A sulfur antisite on the cadmium site in Cd4BeS5 [I-4] was studied in ML-DD-RSH-CAM (remark: further charges may be stable), where its ε(+/0) − Ev equals 1.04 eV. Within ML-r²SCAN+rVV10, Ca7PbSe6S2 [P4/mmm] (remark: without LO-TO splitting) is found to have a top zone-centre optical mode of 257 cm^-1. Within ML-r²SCAN+rVV10 with HSE06 band edges, sulfur-site phosphorus in ordered InSe0.5S0.5 [Pmn21] (at the chemical potential limit most favorable to the defect) (remark: further charges may be stable) is found to have a formation energy (EF = Eg/2) of 0.96 eV. Within ML-r²SCAN+U, BaFeSn(SbO4)3 [R3c] is found to have a bulk elastic modulus of 160 GPa.